Rough figures, taken from calculations and perturbed at random

corundum (Al<sub>2</sub>O<sub>3</sub>), substitutional Ga on the Al site next to substitutional C on the O site; approximate HSE06; trap level E<sub>t</sub> − E<sub>v</sub> (-/0) 3.37 eV
m-HfO<sub>2</sub>, substitutional N on the O site next to substitutional Ca on the Hf site; approximate HSE06 (remark: the host may rearrange around N_O(+3)); binding energy of the complex for (Ca<sub>Hf</sub>–N<sub>O</sub>)<sup>•</sup> formed from Ca<sub>Hf</sub>′′ + N<sub>O</sub><sup>•••</sup> (energy released on pairing) 1.86 eV
monoclinic O<sub>2</sub>Zr, substitutional Nb on the Zr site next to substitutional Ge on the Zr site; approximate HSE06; trap depth E<sub>c</sub> − E<sub>t</sub> (2-/-) 0.49 eV